crystal & symmetry & theory & estimated band gap [eV] \\
\hline
tetragonal Cd3InSe4 & I-42m & ML-HSE06 hybrid DFT & 0.00 \\